- (001)-oriented Sn3O2Br2 surface (Cmcm, orthorhombic), from the bulk band edges: ML-HSE ionization potential 5.80 eV
- K2UTe2O10 (C2/m), (001) surface, from the bulk band edges: ML-r²SCAN ionization potential 5.81 eV
- (301)-oriented BeSnAs2 surface (I-42d, tetragonal), from the bulk band edges: ML-r²SCAN ionization potential 5.07 eV
- NaPO3 (Pbcm), (100) surface, from the bulk band edges: ML-HSE ionization potential 7.71 eV
- (101)-oriented CsNaWS4 surface (P21/m, monoclinic), from the bulk band edges: ML-HSE ionization potential 5.83 eV
- (10-1)-oriented Ca23Ge4AsO32 surface (P1, triclinic), from the bulk band edges: ML-r2SCAN+rVV10 ionization potential 2.92 eV
- (-112)-oriented YZr3F15 surface (P-1, triclinic), from the bulk band edges: ML-HSE ionization potential 11.64 eV
- (110)-oriented Sc2O2Se surface (I-4m2, tetragonal), from the bulk band edges: ML-r²SCAN ionization potential 5.10 eV
- RaAg2SiS4 (I222), (001) surface, from the bulk band edges: ML-r2SCAN+rVV10 ionization potential 4.70 eV
- Sn5TeS4 (I4), (100) surface, from the bulk band edges: ML-r2SCAN+rVV10 ionization potential 4.38 eV
- Ba3Fe10GeS20 (C2/m), (20-1) surface, from the bulk band edges: ML-r²SCAN ionization potential 5.42 eV
- (0001)-oriented Ti3Si2Ge3O16 surface (R-3m, rhombohedral), from the bulk band edges: ML-HSE ionization potential 9.74 eV
- (010)-oriented Ca2AgWO6 surface (P1, triclinic), from the bulk band edges: ML-r²SCAN ionization potential 5.74 eV
- Ga4P2O11 (P-1), (-211) surface, from the bulk band edges: ML-r²SCAN ionization potential 8.29 eV
- (101)-oriented Na5NdW4O16 surface (I41/a, tetragonal), from the bulk band edges: ML-r²SCAN (remark: 4f levels left out) ionization potential 6.86 eV
- (001)-oriented SnGe3C8O24 surface (Pm, monoclinic), from the bulk band edges: ML-r²SCAN ionization potential 8.78 eV
- (11-20)-oriented KPrCdZnS4 surface (P3m1, trigonal), from the bulk band edges: ML-HSE (remark: 4f levels left out) ionization potential 5.57 eV
- Sc3Sb4(N2H4)2(OH)2S8 (P-1), (010) surface, from the bulk band edges: ML-HSE ionization potential 5.35 eV
- (321)-oriented Sr3SiO5 surface (I4/mcm, tetragonal), from the bulk band edges: ML-HSE ionization potential 4.17 eV
- (212)-oriented SnS3 surface (P-1, triclinic), from the bulk band edges: ML-r2SCAN+rVV10 ionization potential 5.59 eV
- (111)-oriented BaCaTi2O6 surface (P4/mmm, tetragonal), from the bulk band edges: ML-r2SCAN+U ionization potential 5.84 eV
- (021)-oriented VFe2Cu12O11 surface (Cc, monoclinic), from the bulk band edges: ML-HSE ionization potential 5.62 eV
- (011)-oriented NaTbSi2O6 surface (P-1, triclinic), from the bulk band edges: ML-r2SCAN+rVV10 (remark: 4f levels left out) ionization potential 6.90 eV
- LiSrP (P63/mmc), (10-11) surface, from the bulk band edges: ML-HSE ionization potential 2.66 eV
- (111)-oriented Sm6MgGe2S14 surface (P4/nbm, tetragonal), from the bulk band edges: ML-r2SCAN+rVV10 (remark: 4f levels left out) ionization potential 5.87 eV
- (10-13)-oriented Sr3(BO3)Sb surface (P63/mmc, hexagonal), from the bulk band edges: ML-HSE ionization potential 4.04 eV
- (101)-oriented Na2CdPd2O6 surface (C2/m, monoclinic), from the bulk band edges: ML-HSE ionization potential 6.18 eV
- (11-20)-oriented ordered ZnTe0.5Se0.5 surface (P3m1, trigonal), from the bulk band edges: ML-HSE ionization potential 5.51 eV
- Ga4TiO8 (C2/m), (20-1) surface, from the bulk band edges: ML-HSE ionization potential 9.97 eV
- C2H7GdO8S (P-1), (001) surface, from the bulk band edges: ML-HSE ionization potential 8.20 eV
- Rb2LiCl3 (Cmcm), (010) surface, from the bulk band edges: ML-HSE ionization potential 6.70 eV
- (0001)-oriented Nd4Zr3TiO14 surface (R-3m, rhombohedral), from the bulk band edges: ML-r²SCAN (remark: 4f levels left out) ionization potential 6.25 eV